ML-r2SCAN predicts that Rh5InTe (P4/mmm) has a resistivity at 300 K of 29.8 μΩ cm.
ML-r2SCAN gives the iron cobalt antimonide Fe3CoSb4 (#38) a resistivity at 300 K of 54 μΩ cm.
ML-r2SCAN predicts that K6PdH2 (P-3m1) has a resistivity at 300 K of 11.1 μΩ cm.
ML-PBEsol with spin–orbit coupling predicts that the Ga-Ca compound Ga3Ca7 (#229) has a resistivity at 300 K of 110 μΩ cm.
ML-r2SCAN gives the Ni-Pd-Pt compound Ni4PdPt (#12) a resistivity at 300 K of 4.37 μΩ cm.
ML-r2SCAN gives Ir3MoAl2 (P-3m1) a resistivity at 300 K of 25.9 μΩ cm.
ML-r2SCAN gives the Y-Rh-In compound Y2Rh3In5 (#36) a resistivity at 300 K of 61 μΩ cm.
ML-PBEsol predicts that La2ScGa4Si8Rh3 (I-43m) has a resistivity at 300 K of 90 μΩ cm.